Rough figures, taken from calculations and perturbed at random.

The hole barrier from the first layer into the second obtained with approximate HSE06 + spin-orbit coupling for Hg0.1875Cd0.8125S0.75Te0.25/In0.0625Al0.1875Ga0.75Sb on GaSb(110) is about -1.35 eV.
In approximate DFT-HSE06, the binding energy (positive if they attract) (Y_Sn(+1) + Y_Sn(+1) + 2 e⁻ → Y_Sn–Y_Sn(0)) associated with yttrium at the tin position next to yttrium at the tin position in alpha-SnO (#129) is about 0.64 eV.
Approximate r²SCAN with HSE06 band edges hole barrier for the interface between Au3In and AlGaN2(000-1) (remark: this method failed its lab check): about 1.39 eV.
Applied to a lithium niobite (0001)/iron diphosphide (001) heterostructure, approximate r²SCAN+rVV10 with HSE06 band edges gives the conduction offset (film less substrate) as about 1.8 eV.
Going by approximate DFT-r2SCAN, the upper bound on the migration barrier (in all three dimensions) for interstitial arsenic diffusion in monoclinic HfO2 (charge state -1) should be about 2.25 eV.
Property: segregation energy at the deepest site; system: the Co(Sb) alloy at 650 K; approximate DFT-r2SCAN value: -0.70 eV.
The approximate HSE06 + spin-orbit coupling data give the hole barrier from the first layer into the second for the Si0.84375Ge0.15625/Si0.875Sn0.125 heterojunction grown on Si0.5Ge0.5(001) as about -0.06 eV.
The conduction offset (film less substrate) that approximate r²SCAN+rVV10 with HSE06 band edges assigns to Pna21 ZnGeN2(010) on Pca21 HfO2(210) is about -1.2 eV.
If you need the binding energy (positive if they attract) (between neutral defects) for Mg on Al's site next to O on N's site in wurtzite AlN (P63mc), approximate DFT-HSE06 gives 5.75 eV.
The predicted binding energy (positive if they attract) (between neutral defects) for zirconium at the indium position next to zirconium at the indium position in bixbyite In2O3, using approximate DFT-HSE06, is about -0.72 eV.
Within the approximate r²SCAN+rVV10 with HSE06 band edges approximation, the conduction offset (film less substrate) for a calcium selenide (100)/ruthenium monosilicide (100) heterostructure takes the value about 1.1 eV.
